Rough figures, taken from calculations and perturbed at random

At the approximate DFT-HSE06 level, sodium replacing zinc adjacent to lithium replacing zinc in wurtzite ZnO (space group P6$_3$mc, no. 186) (remark: Li_Zn probably holds its hole too weakly here; a level of Na_Zn may be missing) shows a binding energy of the complex for (Li$_\text{Zn}$-Na$_\text{Zn}$)[-2] from Li$_\text{Zn}$[-1] + Na$_\text{Zn}$[-1] (energy cost of separating the pair) of -0.44 eV. According to approximate DFT-HSE06, a vacant selenium site adjacent to aluminum replacing zinc in cubic ZnSe has a binding energy of the complex for Fermi energy at the valence band edge (energy cost of separating the pair) of -1.14 eV. According to approximate DFT-HSE06, nitrogen replacing oxygen adjacent to nitrogen replacing oxygen in α-quartz SiO$_2$ (remark: the host may rearrange around N_O–N_O(0); N_O–N_O(0) may not be converged) has a binding energy of the complex for neutral pair from neutral constituents (energy cost of separating the pair) of 0.99 eV. At the approximate DFT-HSE06 level, zinc replacing aluminum adjacent to carbon replacing aluminum in α-Al$_2$O$_3$ shows a binding energy of the complex for (C$_\text{Al}$-Zn$_\text{Al}$)[+3] from C$_\text{Al}$[+2] + Zn$_\text{Al}$[+1] (energy cost of separating the pair) of 0.6 eV. According to approximate DFT-HSE06, zinc replacing indium adjacent to hafnium replacing indium in bixbyite In$_2$O$_3$ (remark: the host may rearrange around Zn_In(+1)) has a binding energy of the complex for Fermi level at the host's own trapped hole's level (energy cost of separating the pair) of -0.71 eV. At the approximate DFT-HSE06 level, an iron interstitial adjacent to a substitutional boron dopant in diamond cubic Si shows a binding energy of the complex for (B$_\text{Si}$-Fe$_\text{i}$)[0] from B$_\text{Si}$[-1] + Fe$_\text{i}$[+1] (energy cost of separating the pair) of 0.61 eV. At the approximate DFT-HSE06 level, a vacant aluminum site adjacent to boron replacing aluminum in 2H-AlN (remark: B_Al–v_Al can rearrange into a lower defect; v_Al can rearrange into a lower defect) shows a binding energy of the complex for (B$_\text{Al}$-Va$_\text{Al}$)[-2] from B$_\text{Al}$[0] + Va$_\text{Al}$[-2] (energy cost of separating the pair) of 0.52 eV. According to approximate DFT-HSE06, tin replacing indium adjacent to carbon replacing phosphorus in zinc-blende InP has a binding energy of the complex for Fermi energy at the valence band edge (energy cost of separating the pair) of 0.33 eV. At the approximate DFT-HSE06 level, F on O's site next to Nb on Hf's site in monoclinic HfO2 (space group P21/c) shows a binding energy of the complex for neutral pair from neutral constituents (energy cost of separating the pair) of 2.07 eV. According to approximate DFT-HSE06, a gallium-on-arsenic antisite adjacent to beryllium replacing gallium in zinc-blende GaAs has a binding energy of the complex for (Be$_\text{Ga}$-Ga$_\text{As}$)[0] from Be$_\text{Ga}$[-1] + Ga$_\text{As}$[+1] (energy cost of separating the pair) of 0.69 eV. According to approximate DFT-HSE06, aluminum replacing silicon adjacent to aluminum replacing silicon in zircon-type HfSiO$_4$ has a binding energy of the complex for (Al$_\text{Si}$-Al$_\text{Si}$)[-2] from Al$_\text{Si}$[-1] + Al$_\text{Si}$[-1] (energy cost of separating the pair) of 0.05 eV. At the approximate DFT-HSE06 level, Cl on O's site next to Zr on Ga's site in beta-Ga2O3 (space group C2/m) shows a binding energy of the complex for Fermi energy at the conduction band edge (energy cost of separating the pair) of -1.14 eV. At the approximate DFT-HSE06 level, zinc replacing gallium adjacent to silicon replacing indium in CuAu-I ordered InGaAs$_2$ (ordered alloy phase) shows a binding energy of the complex for (Si$_\text{In}$-Zn$_\text{Ga}$)[0] from Si$_\text{In}$[+1] + Zn$_\text{Ga}$[-1] (energy cost of separating the pair) of 0.45 eV. According to approximate DFT-HSE06, magnesium replacing silicon adjacent to chlorine replacing carbon in 4H-SiC (space group P6$_3$mc, no. 186) has a binding energy of the complex for (Cl$_\text{C}$-Mg$_\text{Si}$)[+1] from Cl$_\text{C}$[+3] + Mg$_\text{Si}$[-2] (energy cost of separating the pair) of 3.88 eV. At the approximate DFT-HSE06 level, a hydrogen interstitial adjacent to antimony replacing germanium in argutite (GeO$_2$) shows a binding energy of the complex for (Sb$_\text{Ge}$-H$_\text{i}$)[+2] from Sb$_\text{Ge}$[+1] + H$_\text{i}$[+1] (energy cost of separating the pair) of -0.29 eV. At the approximate DFT-HSE06 level, F on O's site next to Ta on Hf's site in HfZrO4 (space group Pc) (an ordered alloy) (remark: F_O–Ta_Hf(-6) may not be converged; some electrons of F_O–Ta_Hf(-6) may be the host's own; Ta_Hf(-5) may not be converged) shows a binding energy of the complex for (F$_\text{O}$-Ta$_\text{Hf}$)[-6] from F$_\text{O}$[-1] + Ta$_\text{Hf}$[-5] (energy cost of separating the pair) of 0.48 eV.